Estimates from a network trained on simulations

We ran ML-r²SCAN+rVV10 with HSE06 band edges on Hg vacancy in HgGa4Sn4Se (R3m) (remark: further charges may be stable) and found that its acceptor level (0/−1) above Ev is 0.02 eV. We ran ML-r²SCAN with HSE06 band edges on the V_S defect in CuZn2AlS4 (I-42m, #121) (remark: further charges may be stable) and found that its acceptor level (0/−1) above Ev is 2.42 eV. We ran ML-HSE06 hybrid DFT on the V_As defect in CsNaSi6As6 (P21/m, #11) (remark: further charges may be stable) and found that its acceptor level (0/−1) above Ev is 0.91 eV. When the N_Se defect in Na3VSe4 (I-42m, #121) is calculated with ML-r²SCAN+rVV10 with HSE06 band edges (remark: further charges may be stable), the acceptor level (0/−1) above Ev is 0.86 eV. When the Li_Zn defect in Zn3Mo2O9 (P21/m, #11) is calculated with ML-HSE06 hybrid DFT (remark: further charges may be stable), the acceptor level (0/−1) above Ev is 0.60 eV. When Ni on La's site in La2ZnPtO6 (P21/c) is calculated with ML-HSE06 hybrid DFT (remark: further charges may be stable), the acceptor level (0/−1) above Ev is 0.30 eV. We ran ML-HSE06 hybrid DFT on the Zn_Mg defect in Mg2SiO4 (P-3m1, #164) (remark: further charges may be stable) and found that its acceptor level (0/−1) above Ev is 6.44 eV. When Al on N's site in Ba7Ca3Ga6SbN12 (P222) is calculated with ML-HSE06 hybrid DFT (remark: further charges may be stable), the acceptor level (0/−1) above Ev is 0.81 eV.